Crystal  Symmetry  Theory  Result
Ni5Si2Zr  Immm  ML-r²SCAN  Im ε_inter at ħω = 2 eV 18.8
Cu5Er4P7  I-42m  ML-r²SCAN  Im ε_inter at ħω = 1 eV 14.3
Fe3In2Y12  I4/mmm  ML-r²SCAN  unscreened Drude plasma frequency ħω_p 1.58 eV
CuLa3Zn  Pmmn  ML-r²SCAN  reflectance at 633 nm 64.7 %